Machine-learning estimates for known or invented materials (not simulated directly):

PtTa on top of HfSiO₄, interfacial oxygen 7 nm⁻² by ML-r²SCAN (remark: a learned potential made the glass) -> unrelaxed work of separation 1.67 J m-2
HfTl on top of HfO₂ by ML-r²SCAN (remark: a learned potential made the glass) -> unrelaxed work of separation 1.70 J m-2
crystalline Pd₃V on top of Al₂O₃, interfacial oxygen 4.5 nm⁻² by ML-r²SCAN (remark: a learned potential made the glass) -> unrelaxed work of separation 2.15 J m-2
crystalline TiVN₂ on top of HfSiO₄, interfacial oxygen 7 nm⁻² by ML-r²SCAN (remark: a learned potential made the glass) -> unrelaxed work of separation 2.51 J m-2
Ru3Hf on amorphous SiO2 by ML-r²SCAN (remark: a learned potential made the glass) -> unrelaxed work of separation 1.58 J m-2
crystalline V3MoC4 on amorphous HfSiO4 by ML-r²SCAN (remark: a learned potential made the glass) -> unrelaxed work of separation 0.71 J m-2
crystalline Ti₃V on top of HfO₂, interfacial oxygen 7 nm⁻² by ML-r²SCAN (remark: a learned potential made the glass) -> unrelaxed work of separation 3.51 J m-2
Pt3Nb on amorphous ZrO2 by ML-r²SCAN (remark: a learned potential made the glass) -> unrelaxed work of separation 2.22 J m-2
crystalline TaZrC₂ on top of SiO₂ by ML-r²SCAN (remark: a learned potential made the glass) -> unrelaxed work of separation 1.05 J m-2
Co₃Ti on top of Al₂O₃, interfacial oxygen 7 nm⁻² by ML-r²SCAN (remark: a learned potential made the glass) -> unrelaxed work of separation 2.72 J m-2
largely disordered AlHf on top of ZrO₂ by ML-r²SCAN (remark: a learned potential made the glass) -> unrelaxed work of separation 3.65 J m-2
crystalline WN on top of ZrO₂, interfacial oxygen 4.5 nm⁻² by ML-r²SCAN (remark: a learned potential made the glass) -> unrelaxed work of separation 4.22 J m-2
Ti₃Zr on top of HfO₂ by ML-r²SCAN (remark: a learned potential made the glass) -> unrelaxed work of separation 4.09 J m-2
largely disordered W₃Ba on top of HfO₂, interfacial oxygen 7 nm⁻² by ML-r²SCAN (remark: a learned potential made the glass) -> unrelaxed work of separation 2.53 J m-2
Hf₃Bi on top of ZrO₂ by ML-r²SCAN (remark: a learned potential made the glass) -> unrelaxed work of separation 2.59 J m-2
HfIr on top of HfSiO₄ by ML-r²SCAN (remark: a learned potential made the glass) -> unrelaxed work of separation 2.58 J m-2
largely disordered Be3W on amorphous HfSiO4 by ML-r²SCAN (remark: a learned potential made the glass) -> unrelaxed work of separation 2.59 J m-2
crystalline IrNb on amorphous HfO2 by ML-r²SCAN (remark: a learned potential made the glass) -> unrelaxed work of separation 3.78 J m-2
largely disordered TcCr on top of HfO₂, interfacial oxygen 2 nm⁻² by ML-r²SCAN (remark: a learned potential made the glass) -> unrelaxed work of separation 2.87 J m-2
WZr on amorphous HfO2 with 4.5 O/nm² between them by ML-r²SCAN (remark: a learned potential made the glass) -> unrelaxed work of separation 3.54 J m-2
crystalline MoSnC₂ on top of SiO₂ by ML-r²SCAN (remark: a learned potential made the glass) -> unrelaxed work of separation 0.36 J m-2
crystalline MoCaN₂ on top of HfO₂, interfacial oxygen 2 nm⁻² by ML-r²SCAN (remark: a learned potential made the glass) -> unrelaxed work of separation 3.48 J m-2
AlV on top of SiO₂ by ML-r²SCAN (remark: a learned potential made the glass) -> unrelaxed work of separation 0.73 J m-2
crystalline NbTaN₂ on top of HfO₂ by ML-r²SCAN (remark: a learned potential made the glass) -> unrelaxed work of separation 1.46 J m-2
Mg₃Nb on top of HfO₂, interfacial oxygen 4.5 nm⁻² by ML-r²SCAN (remark: a learned potential made the glass) -> unrelaxed work of separation 3.02 J m-2
Cu₃W on top of ZrO₂ by ML-r²SCAN (remark: a learned potential made the glass) -> unrelaxed work of separation 1.39 J m-2
crystalline Hf₃Al on top of Al₂O₃, interfacial oxygen 2 nm⁻² by ML-r²SCAN (remark: a learned potential made the glass) -> unrelaxed work of separation 3.24 J m-2
Mn3Al on amorphous HfO2 by ML-r²SCAN (remark: a learned potential made the glass) -> unrelaxed work of separation 2.27 J m-2
Ta₃Sc on top of HfO₂, interfacial oxygen 7 nm⁻² by ML-r²SCAN (remark: a learned potential made the glass) -> unrelaxed work of separation 3.29 J m-2
NbAu on top of HfO₂ by ML-r²SCAN (remark: a learned potential made the glass) -> unrelaxed work of separation 1.50 J m-2
Ir₃Zn on top of ZrO₂ by ML-r²SCAN (remark: a learned potential made the glass) -> unrelaxed work of separation 1.76 J m-2
crystalline AgNi on top of ZrO₂ by ML-r²SCAN (remark: a learned potential made the glass) -> unrelaxed work of separation 1.00 J m-2